At the ML-HSE level, AsNi₃S (Pmc2₁) shows a predicted bandgap energy of 0.0 eV.
At the ML-HSEsol level, AlMg₁₃Se₇Te₇ (R3) shows a predicted bandgap energy of 1.5 eV.
At the ML-HSE level, Cl₂Pb₃S₂ (C2/m) shows a predicted bandgap energy of 2.2 eV.
At the ML-HSE level, GePtTi (Pnma) shows a predicted bandgap energy of 0.0 eV.
At the ML-HSE level, K₄Mn₄NpO₂₄Pa₃ (P2₁) shows a predicted bandgap energy of 2.1 eV.
According to ML-HSE, AuK₅O₂Po (P4/mmm) has a predicted bandgap energy of 2.2 eV.
At the ML-HSE level, InO₆PS₄Sb₄ (C2) shows a predicted bandgap energy of 2.9 eV.
At the ML-HSE level, NiTaZn (P1) shows a predicted bandgap energy of 0.0 eV.
At the ML-HSE level, F₆SSr (P2₁/c) shows a predicted bandgap energy of 6.4 eV.
At the ML-HSE level, Rb3La6Mn5S18 (Immm) shows a predicted bandgap energy of 0.1 eV.
According to ML-HSE, I₈La₂Sn (C2/m) has a predicted bandgap energy of 2.5 eV.
At the ML-HSEsol level, AgK₅Sb₂ (R3̄m) shows a predicted bandgap energy of 1.5 eV.
According to ML-HSE, InO₄₈Pr₈Rb₂₄Sb₁₅ (P3m1) (remark: 4f levels left out) has a predicted bandgap energy of 3.7 eV.
At the ML-HSE level, Ge₃Mn₂S₁₈Sn₄Zn₉ (P3m1) shows a predicted bandgap energy of 1.9 eV.
According to ML-HSE, Cs₆Pb₂PtSn₂ (Cmc2₁) has a predicted bandgap energy of 0.7 eV.
According to ML-HSE, MnTe₃Zn₂ (Cc) has a predicted bandgap energy of 2.6 eV.
At the ML-HSE level, N₆Sc₄ThZr (Pmmn) shows a predicted bandgap energy of 0.0 eV.
At the ML-HSE level, Br₉Ca₃Cl₆KMg₄ (Cm) shows a predicted bandgap energy of 5.7 eV.
At the ML-DD-r2SCANH with spin-orbit coupling level, Cs2LiNp3O12 (R-3m) shows a predicted bandgap energy of 3.5 eV.
At the ML-HSE level, Ba2Sr5Nd2Ti3ZnO17 (P-1) (remark: 4f levels left out) shows a predicted bandgap energy of 4.2 eV.
According to ML-HSE, La₃Mg₂O₉Ta (P2₁/c) has a predicted bandgap energy of 5.5 eV.
According to ML-HSE, Ge₂NiSm₂ (P4/mbm) (remark: 4f levels left out) has a predicted bandgap energy of 0.0 eV.
At the ML-HSE level, Ba₃O₁₆RaTeW₃ (P1̄) shows a predicted bandgap energy of 5.0 eV.
According to ML-HSE, Sr2Ga2MgMnO8 (P4/mmm) has a predicted bandgap energy of 1.9 eV.
At the ML-HSE level, AsCa₂CuSr (P2₁/m) shows a predicted bandgap energy of 0.0 eV.
At the ML-HSE level, SSeZn₂ (P3m1) shows a predicted bandgap energy of 2.7 eV.
At the ML-HSE level, Ru₄S₇Se (Pm) shows a predicted bandgap energy of 1.5 eV.
According to ML-HSE, Rb4MgU3O12 (Im-3m) has a predicted bandgap energy of 3.9 eV.
At the ML-HSE level, Ag₂HfS₂ (P2₁/m) shows a predicted bandgap energy of 0.0 eV.
According to ML-HSE, Cl₂₄Cs₉Fr₃ScY₃ (Fm3̄m) has a predicted bandgap energy of 5.8 eV.
At the ML-HSE level, CsO₃RbSe (P3̄m1) shows a predicted bandgap energy of 5.7 eV.
At the ML-HSE level, O₉S₃Sr (P2₁) shows a predicted bandgap energy of 4.7 eV.